Estimated by a model fitted to DFT

Q: What does ML-predicted r2SCAN+rVV10 give for an Im3̄m Cr(100)/P6₃/mmc NiSb(101̄1) junction?
A: The work of separation is 3.29 J/m^2.

Task: estimate the ML-predicted r2SCAN+rVV10 result for a Fm3̄m Au(100)/I4₁md TaP(001) junction.
Answer: work of separation 3.84 J/m^2

Q: What does ML-predicted r2SCAN+rVV10 give for P-6m2 MoP(0001) on C2/m TaTe2(20-1)?
A: The work of separation is 2.17 J/m^2.

Q: What does ML-predicted r2SCAN+rVV10 give for a P6₃/mmc Hf₂S(0001)/P2₁3 RhSi(111) junction?
A: The work of separation is 5.13 J/m^2.